Estimates, from a fitted model

Columns: ML-estimated thermal conductivity [W/(m K)]; ML-estimated volume per atom [Å³]
H4BaP2O6, 1.92 12.34
Eu5Ge2As6, 1.48 26.8
RbAlI4, 0.462 44.8
Zr0.85Mn0.15CoSb, 6.8 18.20
V11O8, 10.2 10.13
Hf3S4Cl, 6.4 19.95
gadolinium zinc antimonide (GdZn2Sb2) (P-3m1), 6.1 25.0
CrSiSe3, 1.96 22.0